These calculated values have been blurred a little, so none is exact

compound; case; theory; remark; (2-/3-) charge transition level above the VBM [eV]
sapphire (alumina); Ge_Al–Ti_Al; approximate HSE06 hybrid DFT; some electrons of Ge_Al–Ti_Al(-3) may be the host's own; 7.91